# Output of a DFT surrogate for materials that may not exist

Task: estimate the ML-r²SCAN result for the (71-1) surface of NiPd2Sn4 [C2/m].
Answer: work function 4.41 eV

Task: estimate the ML-HSE06+SOC result for the Si₁₋ₓGeₓ (x = 0.90625)–Si₀.₄₃₇₅Ge₀.₅Sn₀.₀₆₂₅ heterointerface, strained to Si₀.₇₁₈₇₅Ge₀.₂₈₁₂₅ (001) (remark: this method failed a lab check).
Answer: electron barrier from the first layer into the second -0.18 eV

Q: What does ML-HSE06+SOC give for In0.5Ga0.5As0.5625Sb0.4375/Hg0.6875Zn0.3125S0.375Te0.625 on ZnTe(001) (remark: this method failed a lab check)?
A: The hole barrier from the first layer into the second is 0.24 eV.

Q: What does ML-r²SCAN give for the (001) surface of La2Au4GeSi3 [P-4m2]?
A: The surface energy is 1.19 J/m2.